Compound, Symmetry, System, Method, Remark, Result
monolayer zirconium disulfide supported on titanium nitride (100), -, -, ML-r²SCAN+rVV10, -, Wad (unrelaxed) 1.1 J/m^2
"interface of β-(AlxIn1−x)2O3 (x = 0.75) with β-(AlxGa1−x)2O3 (x = 0.625), coherently strained to (001)-oriented β-AlGaO3", -, -, an ML model of a dielectric-dependent hybrid + spin-orbit coupling, this method failed a lab check, conduction band offset of the second layer with respect to the first layer 0.4 eV
"melt-quenched amorphous S-Se-P (13 at.% Se and 3 at.% P, balance S)", -, -, ML-r²SCAN+rVV10, a learned potential made the glass, material density 2.3 g/cm3
amorphous Ge17Te19S64, -, -, ML-r²SCAN+D3, a learned potential made the glass, ΔE_form -0.1 eV per atom
tetragonal Pt3Ga2Si4, P4/mbm, -, ML-DFT-r2SCAN, -, formation energy -0.5 eV per atom
Fm-3m potassium chloride (110) on top of P31c germanium nitride (10-10), -, -, ML-r²SCAN+rVV10 with HSE06 band edges, -, valence band offset of the film with respect to the substrate -1.8 eV
amorphous Si76N24 oxynitride with 46% N, -, -, ML-r²SCAN with HSE06's shift, a learned potential made the glass; this method failed a lab check, predicted E_Tauc 4.7 eV
"melt-quenched amorphous SiTiON (34.4 at.% Si, 1.4 at.% Ti, 49.4 at.% O and 14.8 at.% N)", -, -, ML-DFT-r2SCAN, a learned potential made the glass, predicted gap with tail states 2.5 eV
crystalline IrNi gate electrode on zirconia, -, -, ML-DFT-r2SCAN, a learned potential made the glass; this method failed a lab check, effective work function (EWF) 4.8 eV
orthorhombic LiGe2N3, Cmc21, "N-on-Ge antisite, at the allowed chemical potentials that minimize its formation energy", ML-r²SCAN with HSE06 band edges, further charges may be stable, formation energy ΔEf with the Fermi level at the center of the bandgap 7.4 eV
rhombohedral SrGeF6, R-3m, F interstitial, ML-DFT-HSE06, further charges may be stable, (+/0) level relative to the valence band maximum 1.0 eV
La3NbV2O3, P-43m, -, ML-DFT-r2SCAN, -, incompressibility 109 GPa